At the ML-HSE06 level, InAsTe2S2(100) (space group C2) (from the bulk band edges) shows an E_vac − E_CBM of 4.38 eV.
At the ML-r2SCAN+rVV10 level, SiGeS3(001) (space group P2_1/c) (from the bulk band edges) shows an E_vac − E_CBM of 3.68 eV.
According to ML-HSE06, the (10-1) face of Ca2CdWO6 (calcium cadmium tungsten oxide) (space group P2_1/c) (from the bulk band edges) has an E_vac − E_CBM of 2.77 eV.
At the ML-r2SCAN level, the (102) face of MgHf2SnN4 (magnesium hafnium tin nitride) (space group I-42m) (from the bulk band edges) shows an E_vac − E_CBM of 2.82 eV.
At the ML-HSE06 level, N12H24RaO2(001) (space group P-1) (from the bulk band edges) shows an E_vac − E_CBM of 0.35 eV.
At the ML-r2SCAN level, the (010) surface of NiTiF6 (space group P-1) (from the bulk band edges) shows an E_vac − E_CBM of 5.73 eV.
At the ML-HSE06 level, the (311) surface of BaSrInSbO6 (space group F-43m) (from the bulk band edges) shows an E_vac − E_CBM of 3.19 eV.
According to ML-r2SCAN+rVV10, LiNaSb2Se4(010) (space group Pmmn) (from the bulk band edges) has an E_vac − E_CBM of 4.07 eV.
According to ML-r2SCAN, the (10-1) surface of Sr2Ag2ZrSe5 (space group C2/m) (from the bulk band edges) has an E_vac − E_CBM of 4.18 eV.
According to ML-r2SCAN, the (001) surface of AuPd(NO4)2 (space group C2/m) (from the bulk band edges) has an E_vac − E_CBM of 6.14 eV.
At the ML-r2SCAN level, the (116) face of GdVSe4 (gadolinium vanadium selenide) (space group I4_1/amd) (from the bulk band edges) shows an E_vac − E_CBM of 5.09 eV.
According to ML-HSE06, the (103) surface of Li2BeGeS4 (space group I-42m) (from the bulk band edges) has an E_vac − E_CBM of 3.65 eV.
According to ML-HSE06, the (110) face of Sr3Sn2O7 (strontium tin oxide) (space group I4/mmm) (from the bulk band edges) has an E_vac − E_CBM of 3.08 eV.
According to ML-r2SCAN, the (100) face of Ti4Ta2O13 (titanium tantalum oxide) (space group Ima2) (from the bulk band edges) has an E_vac − E_CBM of 4.88 eV.
According to ML-HSE06, InTlP2S6(100) (space group P2_1) (from the bulk band edges) has an E_vac − E_CBM of 3.79 eV.
According to ML-HSE06, the (001) face of BaBe2Se3 (barium beryllium selenide) (space group Immm) (from the bulk band edges) has an E_vac − E_CBM of 2.25 eV.